According to ML-r2SCAN, the SrGe–GaP(110) interface has an interface energy per unit area of -0.01 J m⁻².
According to ML-r2SCAN, the Ni2Ge–Si(110) interface, with segregated Sr has an interface energy per unit area of 0.25 J m⁻².
At the ML-r2SCAN level, the ZrB2–O-terminated diamond(111) interface shows an interface energy per unit area of -5.06 J m⁻².
According to ML-r2SCAN, the ZrRh3–c-BN(001) interface has an interface energy per unit area of 3.67 J m⁻².
According to ML-r2SCAN, the RuAl–InAs(110) interface has an interface energy per unit area of 1.03 J m⁻².
According to ML-r2SCAN, the ScGa3–ZnO(10-10) interface has an interface energy per unit area of -2.49 J m⁻².
According to ML-r2SCAN, the YRh–InAlP2(110) interface has an interface energy per unit area of -0.49 J m⁻².
At the ML-r2SCAN level, the Ti2Pd3–Ge(001) interface shows an interface energy per unit area of 0.30 J m⁻².
According to ML-r2SCAN, the WIr–InAlAs2(001) interface has an interface energy per unit area of 1.26 J m⁻².
At the ML-r2SCAN level, the NbSn2–H-terminated diamond(110) interface shows an interface energy per unit area of 0.05 J m⁻².
At the ML-r2SCAN level, Ta3Sb on CdTe(001) shows an interface energy per unit area of 0.94 J m⁻².
At the ML-r2SCAN level, PdIn on N-terminated diamond(110) shows an interface energy per unit area of 5.07 J m⁻².